{"formula": "La2RhTe6", "sg": "C2/m, no. 12", "xc": "ML-r²SCAN", "shear modulus [GPa]": 19.3}
{"formula": "Zn3In2Te6 (2L)", "xc": "ML-r2SCAN+rVV10", "remark": "this method failed a lab check", "work of separation [J/m²]": 0.298}